Estimates, from a fitted model

# ML-estimated bandgap [eV]; ML-estimated static dielectric constant; ML-estimated compression modulus [gigapascals]
As2S0.03Se2.97: 1.9 12.6 18.2
SiO0.2C0.8: 3.0 9.9 188
In0.5035Tm0.0265Ga0.37Al0.1As: 1.0 14.2 66
Y2ClIO2: 5.0 10.8 38.9
PbWS3: 0.9 29.0 53
NaFe0.7Co0.3W2O8: 2.2 16.2 101
RbTb9(Cd2Se9)2: 1.9 13.3 56
La0.7Pr0.3N0.94 (Fm-3m, no. 225): 1.2 81 118
GdPSe: 1.0 20.0 82
TaTl2AgSe4: 1.7 16.9 22.0
Cd0.9In0.1S: 2.5 9.3 59
NdP5Se6S4: 2.2 10.3 20.6
RbCa3Be9FeS14: 2.3 10.1 59
GaSb0.1P0.9: 2.0 11.8 83
CaWO3: 0.59 18.9 179
Tl9BiS6: 0.9 45.7 24.1
Pb2H10C6O7: 3.6 8.1 19.2
Te0.59Se0.41: 0.9 29.0 18.9
Rb3SbW3O13: 3.4 16.5 60
EuTl4Bi2Te6: 0.45 55 28.3
Hg2Ge3B12Se23: 2.0 9.6 31.6
MgAg2GeS4: 2.7 7.9 58
K2Sn(AsSe3)2: 1.5 16.4 20.5
ZrCa2IrO6: 0.79 19.6 171